These calculated values have been blurred a little, so none is exact

With approximate HSE06, we obtain for the C_O-Zr_Hf complex in polar orthorhombic HfO2 a position of the +1/-2 level above the VBM of 2.58 eV.

With approximate HSE06, we obtain for the C_Ga-F_N complex in wurtzite GaN a ε(+3/+2) − E_V of 1.76 eV.

With approximate HSE06, we obtain for substitutional Ca on the Zr site in the first coordination shell of substitutional Ti on the Zr site in monoclinic ZrO2 (remark: the host may rearrange around Ca_Zr–Ti_Zr(0)) a 0/-2 level, VBM-referenced of 1.66 eV.

Calculations on the nearest-neighbour pair of the F_O substitutional defect and Zn at a site normally held by Al in α-Al2O3 with approximate HSE06 yield a position of the +1/0 level above the VBM of 0.68 eV.

Calculations on Sr replacing a Hf atom beside substitutional F on the O sublattice in HfZrO4 [Pc] (an ordered alloy) with approximate HSE06 yield a -1/-3 level, VBM-referenced of 5.16 eV.

Calculations on substitutional O on the N site paired with a single C atom replacing B at nearest-neighbour distance in cubic BN with approximate HSE06 (remark: C_B–O_N(-3) has rearranged away from the named sites; some electrons of C_B–O_N(-3) may be the host's own) yield a transition level above valence band (-1/-3) of 6.17 eV.